# Output of a DFT surrogate for real and hypothetical materials (not simulated directly)

We ran ML-GGA-PBEsol on RbU3Tl2Ni3S11 in #160 and found that its bulk modulus is 41 GPa.